All results below come from a machine-learned surrogate that estimates what the named method would give; none is a calculation or measurement. Some random noise has been added.

Result for a F–Se defect pair (F$_{\mathrm{i}}$–Se$_{\mathrm{Si}}$) in Si-I, estimated DFT-HSE06 level, binding energy (positive if they attract) (between neutral defects): 1.6 eV.
The entry for the Te_Si substitutional defect at the interface of Si(100) with an overlayer of Al2Mg2O5 (remark: an idealized interface; a learned potential made the glass) records the estimated DFT-r2SCAN segregation energy (dopant energy at the best interface site minus that inside the semiconductor) as -0.8 eV.
Using estimated DFT-HSE06, we find that the capture energy (drop in energy on adding one neutral interstitial to the neutral cluster) for an interstitial oxygen atom attached to a vacancy with three Mg on neighbouring lattice sites in Ge is about 4.4 eV.
For a single zirconium interstitial added to a vacant site bordered by three Zn in substitutional positions in Ge, the trap binding energy (last interstitial only, all species neutral, positive if trapped) at the estimated DFT-HSE06 level of theory is 2.3 eV.
In the case of Ru(0001) on C-terminated WC(0001) (tungsten carbide structure) with 2.7 magnesium atoms per square nanometre trapped beneath the film (remark: this method has passed no lab check, and failed one on pairs that react), the relaxed work of separation (cost per unit area of detaching the film, with the impurity on the more favourable face) from estimated r²SCAN+rVV10 is about 3.67 J m⁻².
System: the C_i defect located at the SiGe(100)/SrO boundary (remark: an idealized interface; a learned potential made the glass); functional: estimated DFT-r2SCAN; energy of segregation (dopant at the optimal interface site minus dopant in the semiconductor): -0.2 eV.
Property: total binding energy; system: a vacancy with three P and one Sn on neighbouring lattice sites in diamond-cubic germanium (Fd3̄m, No. 227) (remark: all defects neutral); estimated DFT-HSE06 value: 4.35 eV.
As for zinc at an interstitial site at the Mo3P/Si(111) interface (remark: an idealized interface), the segregation energy (energy change on moving the dopant from inside the semiconductor to its most stable interface site) with estimated DFT-r2SCAN comes out at -1.4 eV.
The short answer is that the estimated DFT-r2SCAN segregation energy (best interface site versus semiconductor bulk, negative values favour pile-up) for one bismuth atom in place of a host Ge atom at the interface between Mo3Ge and Ge(100) (remark: an idealized interface) is -1.27 eV.
Property: relaxed separation work (lower of the values for leaving the impurity on the film or on the substrate); system: WC-terminated W2C(110) (ζ-Fe2N structure) coated with Ca(001), with sulfur at a dose of 3.3e14 cm^-2 at the boundary (remark: this method has passed no lab check, and failed one on pairs that react); estimated r²SCAN+rVV10 value: 2.6 J m⁻².
The estimated DFT-HSE06 data give the binding energy (positive if they attract) (between neutral defects) for a W–As defect pair (W_{i}–As_{O}) in α-tin monoxide as 0.44 eV.
Our estimated DFT-HSE06 estimate of the association energy (positive = bound) for neutral pair from neutral constituents for La on W's site next to Te on S's site in 2H-WS2 (P63/mmc) is 0.0 eV.
Within estimated DFT-r2SCAN, the relaxed work of separation (cost per unit area of detaching the film, with the impurity on the more favourable face) for TiN(001) deposited over 11.6 silicon atoms per square nanometre on Mo2C(111) (ζ-Fe2N structure) (remark: not checked against measurements) comes to 0.9 J m⁻².
In the case of Re(0001)/YVO4(100) (zircon structure) with sulfur at a coverage of 0.71 ML between film and substrate (remark: not checked against measurements), the relaxed film-substrate work of separation from estimated DFT-r2SCAN is 0.1 J m⁻².
